Machine-learning estimates, not calculations

estimated r²SCAN+rVV10 predicts that Fm-3m DyH2(111) on I41/amd MoB(001) has a work of interfacial separation of 2.63 J/m².